ML-r2SCAN predicts that CdGe7Te8 (R3m) has a high-frequency dielectric constant ε∞ of 30.1.

ML-r2SCAN predicts that K8Hg2In5VTe16 (P-42m) has a r2SCAN electronic dielectric constant of 7.30.

ML-HSE06 predicts that PdLiF5 (P222_1) has a high-frequency dielectric constant ε∞ of 2.77.

ML-r2SCAN gives Sr5Lu4Sn2Te4S9 (I4/mmm) a r2SCAN electronic dielectric constant of 8.3.

ML-HSE06 predicts that Ca2GaNbO6 (I4/m) has a high-frequency dielectric constant ε∞ of 4.16.

ML-r²SCAN and HSE06 predicts that NaCa2IrO6 (P2_1/c) has a high-frequency dielectric constant ε∞ of 6.25.

ML-r2SCAN gives C16H14O6Zn (P2_1) a r2SCAN electronic dielectric constant of 2.91.

ML-r2SCAN predicts that CsRb5BeSn2P4 (P-1) has a r2SCAN electronic dielectric constant of 5.41.

ML-HSE06 gives TbInSiO5 (C2/c) a high-frequency dielectric constant ε∞ of 3.37.

ML-PBE0 gives Ca4GeTi3Si4O20 (P-1) a high-frequency dielectric constant ε∞ of 3.49.

ML-r²SCAN and r²SCAN+rVV10 gives Y3AlTe6 (Cmc2_1) a high-frequency dielectric constant ε∞ of 8.5.

ML-r²SCAN and r²SCAN+rVV10 gives K2RbLa6Cu3Se12 (Cmcm) a high-frequency dielectric constant ε∞ of 6.35.

ML-r2SCAN predicts that BaSrGa20O32 (R3m) has a r2SCAN electronic dielectric constant of 3.75.

ML-r²SCAN and HSE06 predicts that Ca3Cu3(IO4)4 (P2_1/c) has a high-frequency dielectric constant ε∞ of 3.66.

ML-HSE06 gives Mg6CuMo15O52 (F-43m) a high-frequency dielectric constant ε∞ of 3.07.

ML-r2SCAN gives Sr6SbAs2P (P2_1/c) a r2SCAN electronic dielectric constant of 7.07.

ML-r²SCAN and r²SCAN+rVV10 gives Cs3Sb3H12C6S11 (Cm) a high-frequency dielectric constant ε∞ of 3.97.

ML-HSE06 predicts that K2CaO2 (P2_1/c) has a high-frequency dielectric constant ε∞ of 2.70.

ML-HSE06 predicts that Dy2O2(CO3) (Cmcm) has a high-frequency dielectric constant ε∞ of 3.35.

ML-HSEsol gives AmDyO3 (I4cm) a high-frequency dielectric constant ε∞ of 4.10.

ML-r²SCANh gives Ca4PoSe3 (R-3m) a high-frequency dielectric constant ε∞ of 5.46.

ML-HSE06, on the structure from r²SCAN+U gives AgCdVO4 (Pnma) a high-frequency dielectric constant ε∞ of 4.22.

ML-r2SCAN predicts that NbO(AsO4) (P-42_1c) has a high-frequency dielectric constant ε∞ of 3.91.

ML-r2SCAN predicts that Rb3SI (R3) has a high-frequency dielectric constant ε∞ of 2.85.

ML-HSE06 predicts that Sr2TaAs3 (C2/c) has a high-frequency dielectric constant ε∞ of 9.8.

ML-r2SCAN predicts that BaLaGaO4 (P2_12_12_1) has a high-frequency dielectric constant ε∞ of 4.03.

ML-r²SCAN and r²SCAN+rVV10 predicts that Ta2Tl6SeS7 (P6_3mc) has a high-frequency dielectric constant ε∞ of 6.33.

ML-r2SCAN gives FeGe4P4 (P1) a high-frequency dielectric constant ε∞ of 16.7.

ML-HSE06 gives C10H11NO2 (P-1) a high-frequency dielectric constant ε∞ of 2.87.

ML-r2SCAN gives ScNbO4 (C2/c) a high-frequency dielectric constant ε∞ of 5.11.

ML-r2SCAN predicts that Zn7Be8ReS16 (P1) has a high-frequency dielectric constant ε∞ of 5.90.

ML-r²SCANh gives RbK(ClO4)2 (R-3m) a high-frequency dielectric constant ε∞ of 2.10.